These calculated values have been blurred a little, so none is exact

Within approximate HSE06, a nearest-neighbor pair of a V_Si vacancy and a B_Ge substitution in zinc-blende SiGe (space group F-43m) (an ordered alloy) is found to have a binding energy of the pair in charge state 0 of 0.24 eV.

P(Si) diffusing via V(Si) in CoSi2 (fluorite-type) was studied in approximate r2SCAN, where its kinetic barrier to long-range diffusion (in all three dimensions) equals 2.23 eV.